Crystal & Space group & Case & Theory & Remark & Result \\
\hline
Ag$_{3}$Cu$_{3}$P$_{2}$S$_{8}$ & P1 & copper-site magnesium, growth conditions most conducive to defect formation & ML-r2SCAN with HSE06 band edges & further charges may be stable & defect formation energy ΔH$_{D}$,q (q = +1, E$_{F}$ = E$_{V}$) -0.09 eV \\
BaCoNi & Imma & - & ML-DFT-r2SCAN & - & ε″ (interband, 3 eV) 12.7 \\
Ti$_{4}$Gd$_{2}$In$_{5}$ & P2/m & - & ML-DFT-r2SCAN & - & spin-wave bandwidth 38 meV \\
BaSr$_{2}$Te$_{3}$ & Immm & - & ML-r2SCAN+rVV10 and r2SCAN & - & average LO phonon energy 19.0 meV \\
SrHfTi$_{2}$Fe$_{2}$C$_{4}$ & P$\bar{4}$3m & - & ML-DFT-r2SCAN & - & optical reflectivity R at 450 nm 41.0 % \\
BaCu(CO3)2 & R-3 & - & ML-r2SCANh, of the electrons alone, at long wavelengths & - & birefringence 0.277 \\
Au$_{3}$V$_{2}$Ga$_{18}$ & Fd$\bar{3}$m & - & ML-DFT-r2SCAN & - & phonon free energy F$_{ph}$(1000 K) -446 meV/atom \\
ZnP$_{2}$ & Pna2$_{1}$ & 300 K & ML-DFT-r2SCAN & - & phonon thermal conductivity (κ$_{ph}$) 20.8 W/(m·K) \\